Wherever a method is named below, the value is a machine-learned estimate of what it would give, not a calculation or measurement. Some random noise has been added.

We report the estimated HSE06 defect-pair binding energy for monolayer WSe2 with the Se monovacancy sitting right next to the P_Se substitutional defect (remark: all defects neutral) as about 0.8 eV.
For Rh(111) bonded to zircon-type ZrSiO4(100) with 5.1e14 N atoms per square centimetre in between (remark: not checked against measurements), estimated r2SCAN gives the relaxed separation work (lower of the values for leaving the impurity on the film or on the substrate) as 0.3 J/m².
Modelling one O atom adsorbed on the sheet next to substitutional Na on the Te site in monolayer MoTe2 with estimated HSE06, one finds that the pair binding energy (neutral charge states, negative if unbound) is 2.94 eV.
Entry for Sb on the O sublattice and In on the Zn sublattice in adjacent positions in the wurtzite ZnO lattice: estimated HSE06 neutral binding energy (referenced to the two isolated neutral defects, positive if pairing is favoured) = 0.8 eV.
According to estimated HSE06, the pair binding energy (neutral charge states, negative if unbound) for a vacancy on the Te sublattice next to a single Fe interstitial in zinc-blende CdTe equals 1.67 eV.
Estimated r2SCAN work of separation after relaxation for the RuAl(110)/rhombohedral perovskite-type LaAlO3(10-14) boundary decorated with 3/4 ML of N (remark: not checked against measurements): 0.98 J/m2.
If you need the relaxed adhesion energy (work per area to split the interface, minimized over which surface keeps the impurity) for Al-ended 211 MAX-type V2AlC(0001) coated with Sn(100), with O at a dose of 8.7e14 cm^-2 at the boundary (remark: not checked against measurements), estimated r2SCAN gives 0.09 J/m2.
In this work, the neutral-state binding energy for an extra Mn atom between lattice sites next to Zr at an interstitial site in cubic BN at the estimated HSE06 level is about 1.59 eV.
The estimated HSE06 functional places the total binding energy for the Zn2BV complex in Ge (Fd-3m) (remark: all defects neutral) at 2.0 eV.
